Formula  Symmetry  Case  Functional  Remark  Result
Cd impurity in Cu at T = 650 K  -  -  ML-r²SCAN  -  ΔG_seg at grain boundaries -0.5 eV
V2WSe2O4  P3m1, trigonal  -  ML-r2SCAN+rVV10  -  formation enthalpy -1.8 eV/atom
TiNiO3 (titanium nickel oxide)  P21/m, monoclinic  Ti vacancy (V_Ti), at the chemical potential limit most favorable to the defect  ML-r2SCAN+rVV10 with HSE06 band edges  further charges may be stable  formation energy for EF in the middle of the band gap 3.5 eV
LaFe4Au3O12 (lanthanum iron gold oxide)  Im-3, cubic  -  ML-r2SCAN+U  without LO-TO splitting  highest-frequency Γ mode without LO–TO splitting 624 1/cm
AlN(000-1) with a ZrPt3 overlayer  -  -  ML-r2SCAN with HSE06 band edges  this method failed a lab check  Ec − EF at the interface 2.6 eV
RhSb (rhodium antimonide)  P2/c, monoclinic  -  ML-PBEsol with spin–orbit coupling  -  electrical resistivity at 300 K 34 μΩ cm
SrTiO3/YInO3 heterojunction (substrate: La0.5Bi0.5Ga0.75In0.25O3(001))  -  -  an ML model of a dielectric-dependent hybrid with spin–orbit coupling  this method failed a lab check  valence band offset of SrTiO3 with respect to YInO3 0.1 eV
zinc pyrovanadate  C2/m, monoclinic  -  ML-HSE06  -  static dielectric constant 22